Machine-learning estimates, not calculations

Crystal	Symmetry	System	Functional	Remark	Result
wurtzite GaN	-	1NN complex of Ti on the Ga sublattice with Mn at a site normally held by Ga	ML-predicted HSE06	-	binding energy in the neutral charge state 1.92 eV
Y3Al5O12	Ia-3d	Bi interstitial with charge +3, garnet	surrogate r2SCAN	-	long-range migration barrier 1.22 eV
monoclinic ZrO2	-	1NN complex of a single Nb atom replacing Zr with the Ti_Zr substitutional defect	ML-estimated HSE06	-	binding energy (positive if they attract) (Fermi level at the conduction band's bottom) -0.26 eV
diamond	-	Cl interstitial directly beside substitutional W on the C site	ML-predicted HSE06	shallow levels aren't counted	transition level above valence band (+2/+1) 1.21 eV